{"formula": "SrGe/AlGaN2(10-10) metal-semiconductor junction", "xc": "ML-r2SCAN with HSE06 band edges", "remark": "this method failed a lab check", "electron barrier [eV]": 1.6}
{"formula": "TiRu/Si(111) metal-semiconductor junction", "xc": "ML-r2SCAN with HSE06 band edges", "remark": "this method failed a lab check", "electron barrier [eV]": 0.4}